# Output of a DFT surrogate for possibly hypothetical materials

the interface of magnesium sulfide with Si0.6875Rh0.3125, pseudomorphic on Si0.5Ge0.5(001) was studied in ML-HSE06+SOC (remark: this method failed a lab check), where its valence band lineup (first layer measured from the second layer) equals -2.10 eV.